Neural-network predictions (not first-principles results)

Formula; Symmetry; Method; DD-r2SCANH minimum direct gap minus fundamental gap [eV]
CsLiSe2O7; P-1; ML-DD-r2SCANH with spin-orbit coupling; 0.016
CaIn2C2; P-3m1; ML-DD-r2SCANH; 0.065
PaVO5; P4/n; ML-DD-r2SCANH with spin-orbit coupling; 0.029
Cs2AlGaTe4; C2/c; ML-DD-r2SCANH with spin-orbit coupling; 0.089
Ba2Nb2O7; C2/c; ML-DD-r2SCANH with spin-orbit coupling; 0.034
Li2YCuP2; P3m1; ML-DD-r2SCANH with spin-orbit coupling; 0.935
GaB3Te6; P21; ML-DD-r2SCANH with spin-orbit coupling; 0.169
Sr2SnGeO6; I4/m; ML-DD-r2SCANH with spin-orbit coupling; 0.038